Surrogate-model predictions

Within ML-predicted r2SCAN+rVV10, P63/mmc Ta2AlC(0001) on C2/m Nb2Se(100) is found to have a work of separation of 3.3 J/m².

Within ML-predicted r2SCAN+rVV10, Au(100) deposited on BaAg5(10-10) is found to have a work of separation of 2.2 J/m².

the NaTaO3(010)/Ta(110) interface was studied in ML-predicted r2SCAN+rVV10 (remark: this method failed a lab check: a work of adhesion's change between two substrates), where its work of separation equals 1.3 J/m².

Within ML-predicted r2SCAN+rVV10, LaMg(110) deposited on CuAu3(111) is found to have a work of separation of 2.8 J/m².

Within ML-predicted r2SCAN+rVV10, NbAs(001) deposited on hexagonal CdS(10-10) (remark: this method failed a lab check: work of separation) is found to have a work of separation of 2.2 J/m².

the WO2(100)/Tl(0001) interface was studied in ML-predicted r2SCAN+rVV10 (remark: this method has passed no lab check, and failed one on pairs that react), where its work of separation equals 0.8 J/m².

Co2MnGe(110) deposited on Cu2GeSe3(010) was studied in ML-predicted r2SCAN+rVV10 (remark: this method failed a lab check: work of separation), where its work of separation equals 2 J/m².

BAs(110) deposited on LaScO3(001) was studied in ML-predicted r2SCAN+rVV10, where its work of separation equals 1.9 J/m².

TaB2(10-11) deposited on Mo2GaC(10-12) was studied in ML-predicted r2SCAN+rVV10, where its work of separation equals 2.7 J/m².

Within ML-predicted r2SCAN+rVV10, Au(111) deposited on MgPd(110) is found to have a work of separation of 2.7 J/m².

WC(11-20) deposited on NaNO3(0001) was studied in ML-predicted r2SCAN+rVV10 (remark: this method failed a lab check: work of separation), where its work of separation equals 3 J/m².

Within ML-predicted r2SCAN+rVV10, Pm-3m Ti3AlN(100) on P63/mmc PtSn(10-10) is found to have a work of separation of 2.4 J/m².

P4132 Ta3Al2C(100) on I-4 Ti3Ge(110) was studied in ML-predicted r2SCAN+rVV10, where its work of separation equals 3.7 J/m².

Pm-3m YMg(111) on R-3 CrCl3(0001) was studied in ML-predicted r2SCAN+rVV10 (remark: this method failed a lab check: work of separation), where its work of separation equals 0.8 J/m².

Within ML-predicted r2SCAN+rVV10, LaRu2(111) deposited on SrAl4O7(100) (remark: this method failed a lab check: work of separation) is found to have a work of separation of 1.6 J/m².

Within ML-predicted r2SCAN+rVV10, TiS2(0001) deposited on KLaTe2(0001) is found to have a work of separation of 0.3 J/m².

the Al-terminated Nb2AlC(0001)/Ce(111) interface was studied in ML-predicted r2SCAN+rVV10 (remark: this method has passed no lab check, and failed one on pairs that react), where its work of separation equals 2.8 J/m².

Within ML-predicted r2SCAN+rVV10, Y2C(0001) deposited on MgB7(001) (remark: this method failed a lab check: work of separation) is found to have a work of separation of 2.8 J/m².

NbAs(001) deposited on PbTe(100) was studied in ML-predicted r2SCAN+rVV10 (remark: this method failed a lab check: work of separation), where its work of separation equals 2.3 J/m².

Within ML-predicted r2SCAN+rVV10, Im-3m Na(110) on R-3m LaCuO2(01-12) (remark: this method failed a lab check: work of separation) is found to have a work of separation of 0.5 J/m².

Within ML-predicted r2SCAN+rVV10, ScAl3C3(0001) deposited on BAs(111)B is found to have a work of separation of 3.3 J/m².

Hf2Si(101) deposited on AlB2-type YSi2(10-11) was studied in ML-predicted r2SCAN+rVV10, where its work of separation equals 2.9 J/m².

P4/mmm MnPt(110) on F-43m AlP(110) was studied in ML-predicted r2SCAN+rVV10 (remark: this method failed a lab check: work of separation), where its work of separation equals 2.1 J/m².

Pm-3m Fe4N(110) on R-3m CaCN2(01-12) was studied in ML-predicted r2SCAN+rVV10 (remark: this method failed a lab check: work of separation), where its work of separation equals 1.5 J/m².

Within ML-predicted r2SCAN+rVV10, YB12(110) deposited on CaMg2Sb2(10-11) (remark: this method failed a lab check: work of separation) is found to have a work of separation of 1.6 J/m².

Within ML-predicted r2SCAN+rVV10, PdGa(100) deposited on HgF2(111) (remark: this method failed a lab check: work of separation) is found to have a work of separation of 1.6 J/m².

Within ML-predicted r2SCAN+rVV10, Ti3SiC2(0001) deposited on V3Sb(100) is found to have a work of separation of 4.1 J/m².

Ni3Se2(10-11) deposited on Ti5Si4(001) was studied in ML-predicted r2SCAN+rVV10, where its work of separation equals 2.6 J/m².

YB2(10-11) deposited on BaAg2(011) was studied in ML-predicted r2SCAN+rVV10, where its work of separation equals 1.4 J/m².

Within ML-predicted r2SCAN+rVV10, Er(0001) deposited on TaN(10-10) (P-6m2) is found to have a work of separation of 3.6 J/m².

ZrTe2(0001) deposited on NiMnSb(110) was studied in ML-predicted r2SCAN+rVV10, where its work of separation equals 0.7 J/m².

TaB(010) deposited on CdF2(110) was studied in ML-predicted r2SCAN+rVV10 (remark: this method failed a lab check: work of separation), where its work of separation equals 2.9 J/m².